Surrogate-model predictions

Q: What does ML-estimated r2SCAN+rVV10 give for I4/mmm SrGa4(112) on P-3m1 SrMg2N2(0001) (remark: this method failed a lab check: work of separation)?
A: The work of separation is 1.02 J/m².

Task: estimate the ML-estimated r2SCAN+rVV10 result for Pm-3n Mo3Ge(111) on R-3m RbNdO2(0001) (remark: this method failed a lab check: work of separation).
Answer: work of separation 0.64 J/m²

Task: estimate the ML-estimated r2SCAN+rVV10 result for marcasite-type NiSb2(010)/tetragonal ZnF2(100) (remark: this method failed a lab check: work of separation).
Answer: work of separation 0.32 J/m²

Q: What does ML-estimated r2SCAN+rVV10 give for cubic V3Ge(100)/tetragonal Nb5Se4(100)?
A: The work of separation is 2.43 J/m².